triclinic CaScBSe2S4 [No. 2] | ML-r2SCAN and r2SCAN+rVV10 | low-frequency dielectric constant: 10.7